Estimates, from a fitted model

For each compound: ML-estimated elastic stiffness c_11 [GPa]; ML-estimated linear thermal expansivity [10⁻⁶/K]; ML-estimated atomic volume Ω [Å³]
AgBr7Cs2Hg2 = 28.4 30.4 35.2
Al3Ge2O14SbSr3 = 147 8.1 13.23
Tb3Co5O12 = 303 8.3 10.76
P0.95Ti0.05 = 104 10.6 19.77
S0.1Au0.9 = 166 14.9 17.41
NaZr3Fe3Cl19 = 31.4 21.9 25.4
SiTi3 = 214 9.7 15.87
Na0.98Rb0.02Se = 39.2 33.0 26.4
Cu0.15Hg0.85F2 = 106 19.1 14.01
N0.9977Au0.0023 (Fm-3m) = 3.09 32.2 21.0
VGaO4 = 223 7.5 11.91
Cs0.8K0.2I = 26.1 47.9 47.5
Ba2H4O7Pm2 = 114 13.9 12.85
Na0.99Fe0.36Ni0.64O2 (R-3m) = 228 11.7 10.26
V0.7Al0.3 = 225 8.9 14.26
Ir0.9Rh0.1 = 567 6.7 14.06